Provenance: each value below was estimated by a machine-learned model emulating the named method, and none was calculated or measured. Some random noise has been added.

Property: complex binding energy for neutral pair from neutral constituents (positive = bound); system: a defect pair of a Si dopant on an Y site and a P dopant on an O site in cubic Y₂O₃; surrogate HSE06 value: 5.2 eV.
As for the S_i defect at the interface of SiGe (110) with an overlayer of Ru2Si (Co2Si type) (remark: an idealized interface), the interfacial segregation energy with surrogate r2SCAN comes out at -1.1 eV.
In the case of one Hf atom in an interstitial position at the Si (001) face beneath a layer of amorphous AlO1.29N0.14 (remark: an idealized interface; a learned potential made the glass), the segregation energy per atom (most stable interface position minus a position inside the semiconductor) from surrogate r2SCAN is about -0.5 eV.
We consider Sn (100)/NbO (110) with 11.3 atoms of B per square nanometre between film and substrate (remark: this method has passed no lab check, and failed one on pairs that react), for which the surrogate r²SCAN+rVV10 relaxed work of separation (cost per unit area of detaching the film, with the impurity on the more favourable face) is 1.6 J m⁻².
Applied to the Sb/Si (110) interface with one Cl atom in an interstitial position (remark: an idealized interface), surrogate r2SCAN gives the segregation energy (energy change on moving the dopant from inside the semiconductor to its most stable interface site) as about -4.2 eV.
Going by surrogate r2SCAN, the interfacial segregation energy (energy at the preferred interface site, taking the semiconductor interior as zero) for an interstitial Ru atom at the interface of Si (111) with an overlayer of La (remark: an idealized interface) should be -2.2 eV.
With exchange and correlation described by surrogate r2SCAN, the dopant segregation energy (best interface site relative to the semiconductor interior, negative if the interface is preferred) for As at a site normally held by Si at the interface of amorphous Hf0.7Ga0.3O1.85 on SiGe3 (001) (remark: an idealized interface; a learned potential made the glass) is about -0.5 eV.
Modelling the Sn_Si substitutional defect at the interface between ReSi and SiGe (001) (remark: an idealized interface) with surrogate r2SCAN, one finds that the best-site segregation energy is about -0.2 eV.
